Machine-learning estimates, not calculations

| formula | theory | remark | W_sep [J/m^2] |
|---|---|---|---|
| NdN(100) with a Ta(100) overlayer | ML-predicted r2SCAN+rVV10 | this method failed a lab check: work of separation | 2.56 |
| Ir(100) with a Na(100) overlayer | ML-predicted r2SCAN+rVV10 | - | 2.09 |
| Nb3Sn(110) with a ScPt(110) overlayer | ML-predicted r2SCAN+rVV10 | - | 3.37 |
| InSe(0001) [P-6m2] with a Ca2Pt3O8(0001) overlayer | ML-predicted r2SCAN+rVV10 | - | 0.38 |
| HgCdO2(100) with a Co2FeAl(110) overlayer | ML-predicted r2SCAN+rVV10 | this method failed a lab check: work of separation | 2.36 |
| KCl(100) with a ZnSe2(100) overlayer | ML-predicted r2SCAN+rVV10 | - | 0.27 |
| hexagonal YSi2(11-20) with a HfGe2(001) overlayer | ML-predicted r2SCAN+rVV10 | - | 1.6 |
| Ba3SnO(110) with a NbIr3(110) overlayer | ML-predicted r2SCAN+rVV10 | - | 2.12 |